Surrogate-model predictions

surrogate r2SCAN+rVV10 predicts that Fm-3m LaSe(100) on P42/mnm SnO2(100) (remark: this method failed a lab check: work of separation) has a work of separation of 2.53 J/m². surrogate r2SCAN+rVV10 gives a MgCN₂ (01-12) (R-3m)/CdAs₂O₆ (10-11) (P-31m) junction a work of separation of 1.01 J/m². surrogate r2SCAN+rVV10 gives P4/mmm MnIr(112) on Fm-3m SrO(100) (remark: this method failed a lab check: work of separation) a work of separation of 1.31 J/m². surrogate r2SCAN+rVV10 predicts that the TaN-terminated Ta₂N (11−21)–Ce (111) interface (remark: this method has passed no lab check, and failed one on pairs that react) has a work of separation of 3.11 J/m². surrogate r2SCAN+rVV10 predicts that a PtAl (110) (P2₁3)/TiS₃ (001) (P2₁/m) junction (remark: this method failed a lab check: work of separation) has a work of separation of 1.1 J/m². surrogate r2SCAN+rVV10 gives a Cu₃Au (111) (Pm-3m)/MoSi₂ (110) (I4/mmm) junction a work of separation of 3.21 J/m². surrogate r2SCAN+rVV10 gives a Nb₃S₄ (10-10) (P6₃/m)/TiSi₂ (111) (Fddd) junction a work of separation of 1.58 J/m². surrogate r2SCAN+rVV10 gives the Ta₂C (01−11)–CuPd (110) interface (remark: this method has passed no lab check, and failed one on pairs that react) a work of separation of 3.77 J/m². surrogate r2SCAN+rVV10 predicts that a VFeSb (110) (F-43m)/LaScO₃ (100) (Pnma) junction has a work of separation of 2.15 J/m². surrogate r2SCAN+rVV10 gives Pmmn CuTe(001) on Fm-3m TaC(100) a work of separation of 0.88 J/m². surrogate r2SCAN+rVV10 predicts that a Cu₁₅Si₄ (110) (I-43d)/Ru (10-11) (P6₃/mmc) junction has a work of separation of 4.62 J/m². surrogate r2SCAN+rVV10 predicts that a HfB₁₂ (100) (Fm-3m)/Co (111) (Fm-3m) junction has a work of separation of 4.74 J/m².